Surrogate-model predictions

ML-predicted hybrid DFT (HSE06) run on β-Si3N4 (P63/m), Li on Si's site next to a vacancy of N (remark: shallow levels aren't counted) finished: transition level above valence band (0/-2) = 1.83 eV
ML-estimated hybrid DFT (HSE06) run on monoclinic HfO2 (P21/c), Ag on Hf's site next to Y on Hf's site (remark: shallow levels aren't counted) finished: transition level above valence band (-3/-4) = 2.32 eV
estimated hybrid DFT (HSE06) run on diamond cubic Si (Fd-3m), Au on Si's site next to Ta on Si's site (remark: shallow levels aren't counted) finished: transition level above valence band (+1/0) = 0.25 eV
estimated hybrid DFT (HSE06) run on MgO (magnesium oxide), Fe–Ga defect pair (Fe_i–Ga_Mg) (remark: shallow levels aren't counted) finished: transition level above valence band (+2/+1) = 4.23 eV
ML-hybrid DFT (HSE06) run on α-alumina, Ta–Ta defect pair (TaAl–TaAl) (remark: shallow levels aren't counted) finished: transition level above valence band (+2/+1) = 4.84 eV
ML-estimated hybrid DFT (HSE06) run on h-boron nitride (P63/mmc), F–Al defect pair (FN–AlB) (remark: shallow levels aren't counted) finished: transition level above valence band (-1/-2) = 5.38 eV
ML-predicted hybrid DFT (HSE06) run on GaN (gallium nitride), Be–vacancy defect pair (Be_i–V_Ga) (remark: shallow levels aren't counted) finished: transition level above valence band (0/-1) = 1.52 eV
estimated hybrid DFT (HSE06) run on rutile germanium dioxide, S–Cu defect pair (SO–CuGe) (remark: shallow levels aren't counted) finished: transition level above valence band (+3/+2) = 1.02 eV
ML-estimated hybrid DFT (HSE06) run on 2H-MoS2 (P63/mmc), Al on Mo's site next to Sc on Mo's site (remark: shallow levels aren't counted) finished: transition level above valence band (-3/-4) = 1.36 eV
ML-predicted hybrid DFT (HSE06) run on sinoite (disilicon dinitride oxide), Na–Cd defect pair (NaSi–CdSi) (remark: shallow levels aren't counted) finished: transition level above valence band (-2/-3) = 3.03 eV
ML-estimated hybrid DFT (HSE06) run on InGaZnO4 (IGZO) (P2/m), Si–Al defect pair (SiIn–AlIn), chemically ordered alloy (remark: shallow levels aren't counted) finished: transition level above valence band (+2/+1) = 0.07 eV
ML-hybrid DFT (HSE06) run on zircon-type ZrSiO4, Sc–Ca defect pair (ScZr–CaSi) (remark: shallow levels aren't counted) finished: transition level above valence band (-2/-3) = 2.39 eV
ML-predicted hybrid DFT (HSE06) run on AlN (aluminum nitride), Ni–Cd defect pair (Ni_i–Cd_Al) (remark: shallow levels aren't counted) finished: transition level above valence band (+1/0) = 1.81 eV
ML-predicted hybrid DFT (HSE06) run on 4H-silicon carbide, Mg–F defect pair (MgSi–FC) (remark: shallow levels aren't counted) finished: transition level above valence band (+1/0) = 1.83 eV
ML-estimated hybrid DFT (HSE06) run on alpha-quartz silica (P3221), Cu–C defect pair (Cu_i–C_i) (remark: shallow levels aren't counted) finished: transition level above valence band (+1/0) = 3.51 eV
surrogate hybrid DFT (HSE06) run on ZnO (zinc oxide), P–Ca defect pair (PO–CaZn) (remark: shallow levels aren't counted) finished: transition level above valence band (+5/+3) = 0.39 eV